Q: What does ML-r2SCAN+rVV10 give for Cs4(ScO3)2·3H2O (space group C2/c)?
A: The hole mass is 20 m_e.

Q: What does ML-r2SCAN give for Sc3TiCo4 (space group Im-3m)?
A: The bulk modulus is 114 GPa.

Task: estimate the ML-r2SCAN result for a neutral Se vacancy in TlGeSe3 (space group P31) (Se-rich).
Answer: defect formation energy 0.8 eV

Task: estimate the ML-r2SCAN+rVV10 result for rutile-structured TiO$_2$ (100) with a NiAl (110) overlayer (remark: this method failed a lab check).
Answer: work of separation 0.8 J/m²

Task: estimate the ML-r2SCAN+U result for monoclinic BiMn$_2$O$_4$ (space group Cm).
Answer: hole mass 2.3 m_e

Q: What does ML-r2SCAN+rVV10 with HSE06 band edges give for AlF$_3$ (10$\bar{1}$0) with a Zn (0001) overlayer?
A: The electron barrier is 1.9 eV.

Task: estimate the ML-r2SCAN result for hexagonal CuZn$_3$Sc$_6$Zr$_{10}$Hf$_2$ (space group P$\bar{6}$m2).
Answer: energy of formation -0.1 eV/atom

Task: estimate the ML-r2SCAN+rVV10 with HSE06 band edges result for a fcc Cu (100)/tetragonal SrTiN$_2$ (001) stack (remark: this method failed a lab check).
Answer: electron barrier 0.5 eV

Q: What does ML-r2SCAN give for HgSi3C3 (space group Pm-3n)?
A: The bulk modulus is 189 GPa.

Task: estimate the ML-HSE06+SOC result for the junction between In$_{0.6875}$Ga$_{0.3125}$As and In$_{0.4375}$Al$_{0.5625}$As grown on GaAs(001) (remark: this method failed a lab check).
Answer: hole barrier from the first layer into the second 0.4 eV

Q: What does ML-HSE06+D3 give for tetragonal GaCd$_2$KTe$_4$ (space group I$\bar{4}$2m)?
A: The predicted band gap is 1.6 eV.

Task: estimate the ML-r2SCAN+rVV10 result for tetragonal Mg$_2$Ba$_2$AgO$_2$F$_5$ (space group I4/mmm).
Answer: shear modulus 52 GPa

Q: What does ML-r2SCAN give for the (100) face of orthorhombic RhGe$_6$ (space group Ccce)?
A: The work function is 4.7 eV.

Task: estimate the ML-r2SCAN result for amorphous 50.6SrO·34.5SiO$_2$·14.9Al$_2$O$_3$ (remark: a learned potential made the glass).
Answer: formation energy -3.2 eV/atom

Task: estimate the ML-r2SCAN+rVV10 with HSE06 band edges result for Pb(001) on AlF3(10−10) (rhombohedral trifluoride structure).
Answer: electron barrier 1.7 eV

Q: What does ML-r2SCAN+rVV10 give for TiO2-ended BaTiO$_3$ (001) with a CuZn (110) overlayer (remark: this method failed a lab check)?
A: The work of separation is 1.1 J/m².

Q: What does ML-r2SCAN+rVV10 give for cubic LaNa$_3$O$_3$ (space group Pm$\bar{3}$m)?
A: The bulk modulus is 80 GPa.

Q: What does ML-r2SCAN+rVV10 with HSE06 band edges give for a Sm self-interstitial ($\mathrm{Sm_{i}}$) in rhombohedral SmNaO$_2$ (space group R$\bar{3}$m) (at the chemical potential limit most favorable to the defect) (remark: further charges may be stable)?
A: The formation energy with Fermi level in mid gap is 1.8 eV.

Q: What does ML-r2SCAN+rVV10 give for a cubic NbRuSb (100)/monoclinic Ir$_4$Si$_5$ (001) stack (remark: this method failed a lab check)?
A: The work of separation is 3.1 J/m².

Task: estimate the ML-r2SCAN+U result for CuMoO4 (space group C2221).
Answer: predicted band gap 2.0 eV

Q: What does ML-r2SCAN+rVV10 on a learned potential's paths give for $\mathrm{V_{Mg}}$ migration in rhombohedral GaMgSbS (space group R3m) (ion charge: 2, path: the easiest)?
A: The migration barrier is 1.0 eV.

Q: What does ML-r2SCAN+rVV10 with HSE06 band edges give for NaTaO$_3$ (010) with an Ag (111) overlayer?
A: The electron barrier is 0.8 eV.

Q: What does ML-r2SCAN with HSE06 band edges give for Ni at the Ge position ($\mathrm{Ni_{Ge}}$) in tetragonal AlCuGeS$_4$ (space group I$\bar{4}$) (remark: further charges may be stable)?
A: The transition level above valence band (0/-1) is 1.1 eV.

Q: What does ML-r2SCAN+rVV10 give for the (112) surface of VP (space group I41md)?
A: The surface energy is 2.5 J/m2.

Task: estimate the ML-HSEsol result for monoclinic Li$_2$Se$_2$ (space group Pm).
Answer: predicted band gap 1.3 eV

Q: What does ML-r2SCANh give for Li2TeO4 (space group C2/m)?
A: The electronic permittivity is 3.2.

Q: What does ML-DD-RSH-CAM give for vanadium at the Cu position in orthorhombic Hg$_3$Cu$_2$S$_4$ (space group Pbcn) (remark: further charges may be stable)?
A: The transition level above valence band (0/-1) is 1.9 eV.

Q: What does ML-r2SCAN give for the (111) face of tetragonal BePt$_5$Hf (space group P4/mmm)?
A: The work function is 5.0 eV.

Task: estimate the ML-DD-RSH-CAM result for a Sr self-interstitial ($\mathrm{Sr_{i}}$) in monoclinic Sr$_3$NF$_3$ (space group P2$_1$/m) (remark: further charges may be stable).
Answer: transition level above valence band (+1/0) 3.7 eV

Q: What does ML-r2SCAN+rVV10 give for monoclinic Re$_4$Cl$_9$O$_8$F$_3$ (space group P2$_1$/c)?
A: The predicted band gap is 2.1 eV.

Task: estimate the ML-r2SCAN+rVV10 result for monoclinic NbLaS$_4$ (space group P2).
Answer: predicted band gap 0.8 eV

Q: What does ML-r2SCAN give for amorphous 96In$_2$O$_3$·4Y$_2$O$_3$ (remark: a learned potential made the glass)?
A: The static dielectric constant is 16.